Machine-learning estimates, not calculations

C-type Sc2O3, Ge_Sc-V_Sc pair by ML-predicted HSE06 -> binding energy for all-neutral constituents 3.61 eV
litharge-type SnO, nearest-neighbour pair of substitutional Be on the Sn site and the Cu-on-Sn substitution by estimated HSE06 -> binding energy (positive if they attract) (Be_Sn(0) + Cu_Sn(0) → Be_Sn–Cu_Sn(0)) 0.34 eV
CuAu-I ordered InGaAs2 [P-4m2], Mo on Ga's site next to Zr on In's site, an ordered alloy by estimated HSE06 -> binding energy for all-neutral constituents 0.06 eV
zinc-blende SiGe [F-43m], single Sn atom replacing Ge paired with a single N atom replacing Si at nearest-neighbour distance, an ordered alloy by ML-predicted HSE06 -> binding energy (positive if they attract) (N_Si(-1) + Sn_Ge(0) → N_Si–Sn_Ge(-1)) 0.47 eV
fluorite CaF2, complex of a Br atom occupying a F site and P in place of one Ca atom by ML-estimated HSE06 -> binding energy of the pair in charge state -4 1.54 eV
rutile SnO2, N_i defect directly beside Sb on the Sn sublattice by ML-estimated HSE06 -> binding energy for E_F pinned at mid-gap -0.34 eV
cubic GaAs, Li interstitial directly beside the C interstitial by ML-HSE06 -> binding energy (positive if they attract) (between neutral defects) 1.09 eV
wurtzite AlN, nearest-neighbour configuration of an extra N atom between lattice sites and a single Ca atom replacing Al by surrogate HSE06 -> pair binding energy (Ca_Al(0) + N_i(+1) → Ca_Al–N_i(+1)) 1.24 eV
cubic ZnSe, beryllium at a zinc site paired with molybdenum in place of one zinc atom by ML-predicted HSE06 -> stabilization energy of the pair in Be_Zn(0) + Mo_Zn(+2) → Be_Zn–Mo_Zn(+2) 0.09 eV
monoclinic ZrO2 [P21/c], Na interstitial beside interstitial Na by surrogate HSE06 -> defect-pair binding energy for Na_i(0) + Na_i(0) → Na_i–Na_i(0) 0.48 eV
beta-Ga2O3 [C2/m], Ca on Ga's site next to interstitial C by estimated HSE06 -> equilibrium binding energy at mid-gap 1.09 eV
zinc-blende ZnS, P_S-Sc_Zn complex by ML-predicted HSE06 -> binding energy of the +2 complex -0.22 eV
hafnon (HfSiO4), nearest-neighbor pair of a N interstitial and W in place of one Hf atom by ML-estimated HSE06 -> binding energy (positive if they attract) (between neutral defects) 2.28 eV
periclase (MgO), complex of a calcium atom occupying a magnesium site and a V_O vacancy by estimated HSE06 -> binding energy (attraction positive) for Ca_Mg(0) + v_O(+2) → Ca_Mg–v_O(+2) 0.12 eV
germanium, nearest-neighbor pair of an oxygen atom at an interstitial site and an iron atom occupying a germanium site by estimated HSE06 -> charge-conserving binding energy for Fe_Ge(0) + O_i(0) → Fe_Ge–O_i(0) 0.42 eV
Hf0.5Zr0.5O2 in hafnia's polar orthorhombic form, with Hf and Zr in alternate (001) planes, I_O-Zr_O pair by ML-predicted HSE06 -> pair binding energy (I_O(+1) + Zr_O(+4) → I_O–Zr_O(+5)) 0.23 eV
zinc-blende CdTe, single B atom replacing Cd with Sc occupying one Cd site as its nearest neighbour by estimated HSE06 -> binding energy (positive if they attract) (B_Cd(+1) + Sc_Cd(+1) → B_Cd–Sc_Cd(+2)) -0.2 eV
orthorhombic Si2N2O, titanium on the silicon site paired with a V_N vacancy by ML-estimated HSE06 -> pair binding energy at total charge 0 1.55 eV
silicon, Ag at a site normally held by Si and one Li atom in an interstitial position side by side by surrogate HSE06 -> energy gain upon Ag_Si(-2) + Li_i(+1) → Ag_Si–Li_i(-1) 1.2 eV
monoclinic HfO2, Lu on Hf's site next to Te on O's site by ML-estimated HSE06 -> association energy for Lu_Hf(-1) + Te_O(0) → Lu_Hf–Te_O(-1) 0.3 eV
wurtzite GaN [P63mc], Be_Ga-Si_N complex by ML-predicted HSE06 -> pair binding energy at total charge +6 4.28 eV
zinc-blende InP, Cl_P-Sn_In complex by estimated HSE06 -> association energy for Cl_P(+2) + Sn_In(+1) → Cl_P–Sn_In(+3) -0.89 eV
α-quartz SiO2, nearest-neighbour pair of the Si monovacancy and one Mg atom in place of a host Si atom by ML-estimated HSE06 -> complex binding energy with E_F at the valence band's top 3.46 eV
bulk 2H-WSe2, Si substituting for W next to the Te_Se substitutional defect by estimated HSE06 -> energy lowering upon pairing, Si_W(-1) + Te_Se(0) → Si_W–Te_Se(-1) 0.05 eV